{"compound": "Tl3UGe2Se6", "space_group": "C2/m, #12", "method": "ML-r2SCAN and r2SCAN+rVV10", "optical dielectric constant": 12.3}
{"compound": "Mn2RhCu3", "space_group": "P4/mmm, #123", "method": "ML-r²SCAN", "shear modulus [GPa]": 63}
{"compound": "HgAlPO", "space_group": "P3m1", "method": "ML-r²SCAN", "mh* [m₀]": 0.57}
{"compound": "monoclinic zirconium tritelluride (001) on a hexagonal AuSn(0001) substrate", "method": "ML-r2SCAN+rVV10", "remark": "this method failed a lab check", "ideal work of separation (W_sep) [J/m^2]": 0.89}
{"compound": "Sr2MgN2", "space_group": "I4/mmm, #139", "system": "(110) face, from the bulk band edges", "method": "ML-HSE06", "VBM depth below vacuum [eV]": 3.40}
{"compound": "BiCd2RhO8", "space_group": "Cmmm", "method": "ML-HSE06", "predicted bandgap [eV]": 0.84}
{"compound": "monoclinic lanthanum disilicate (011) contacted by tetragonal tungsten disilicide (110)", "method": "ML-r2SCAN+rVV10 with HSE06 band edges", "remark": "this method failed a lab check", "Schottky barrier height for electrons [eV]": 3.63}
{"compound": "monolayer MoSe2 on VN(100)", "method": "ML-r2SCAN+rVV10 with HSE06 band edges", "remark": "this method failed a lab check", "Schottky barrier height for electrons [eV]": 0.34}
{"compound": "amorphous Ge0.54Te0.17Se0.08S0.21", "method": "ML-r²SCAN", "remark": "a learned potential made the glass", "dielectric constant κ (static)": 23.8}
{"compound": "TlMg12Zn3Se16", "space_group": "I-43m, #217", "method": "ML-r2SCAN+rVV10", "mh* [m₀]": 2.51}
{"compound": "CaMoO4 (calcium molybdate)", "space_group": "P2/c, #13", "system": "O diffusion via vacancies, ion charge: -2, path: the easiest", "method": "ML-r2SCAN+U on a learned potential's paths", "migration barrier Em [eV]": 0.71}
{"compound": "C18H22N8O2S2", "space_group": "P-1, #2", "system": "interstitial C", "method": "ML-HSE06", "remark": "further charges may be stable", "ε(0/-) − Ev [eV]": 2.85}